# A fitted model's guesses for possibly hypothetical materials (not first-principles results)

We ran ML-DFT-r2SCAN on Co5Ga6 [Immm, no. 71] and found that its electronic density of states at the Fermi level N(E_F) is 0.336 per eV per atom.